| Crystal | Space group | Functional | Bulk modulus B [GPa] |
|---|---|---|---|
| Fe₃Ge₇Mn₇Rh₁₄V₂ | I4/mmm | ML-DFT (r2SCAN) | 194 |
| MgSe₂Zn | P4̄m2 | ML-r2SCAN+rVV10 | 58 |
| Cu₈Si | I4/mmm | ML-r2SCAN+rVV10 | 173 |
| K₂PtS₄Si | I4/mcm | ML-r2SCAN+rVV10 | 27.5 |
| GeSSc₂ | R3̄m | ML-r2SCAN+rVV10 | 89 |
| Ga₅Ni₃Sc₂ | Cmc2₁ | ML-DFT (r2SCAN) | 122 |
| As₃NiRh₄Sr₂ | P4̄m2 | ML-DFT (r2SCAN) | 125 |
| RhPd2Ga3 | Pmc21 | ML-DFT (r2SCAN) | 161 |